Surrogate-model predictions

Formula	Functional	Remark	Work of separation W<sub>sep</sub> [J/m2]
cubic CoSi<sub>2</sub>(110)/hexagonal Ho(10-11) interface	surrogate r²SCAN+rVV10	-	3.68
α-Ga(001)/cubic GaAs(110) interface	surrogate r²SCAN+rVV10	this method failed a lab check: work of separation	0.92
Hf(0001) on Ti2N(101) (anti-rutile structure)	surrogate r²SCAN+rVV10	this method has passed no lab check, and failed one on pairs that react	3.8
cubic VH<sub>2</sub>(111)/cubic Ti<sub>2</sub>C(111) interface	surrogate r²SCAN+rVV10	-	4.49
rhombohedral PdCoO<sub>2</sub>(01-12)/cubic Ge(110) interface	surrogate r²SCAN+rVV10	this method failed a lab check: work of separation	1.63
rutile-type RuO<sub>2</sub>(100)/hexagonal MoP(10-11) interface	surrogate r²SCAN+rVV10	-	2.92
I4/mcm Ba3TiS5(001) on Fm-3m LaP(100)	surrogate r²SCAN+rVV10	-	0.61
hexagonal PdTe(10-10)/cubic BaZrO<sub>3</sub>(100) interface	surrogate r²SCAN+rVV10	this method failed a lab check: work of separation	0.53